Surrogate-model predictions for real and hypothetical materials.

[ML-r2SCAN] Si3Bi electrode on a-Al2O3 (remark: a learned potential made the glass): unrelaxed work of adhesion = 0.76 J/m²
[ML-r2SCAN+rVV10 with HSE06 band edges] Pd2Si(11-21) [P-62m]/B4C(010) [Cm] (remark: this method failed a lab check): Schottky barrier to the conduction band = 2.44 eV
[ML-r2SCAN] O14S5 (space group Cmmm, No. 65): modulus of elasticity in shear = 6.3 GPa
[ML-r2SCAN+D3] amorphous As57In7S36 (remark: a learned potential made the glass): form. energy = -0.07 eV atom⁻¹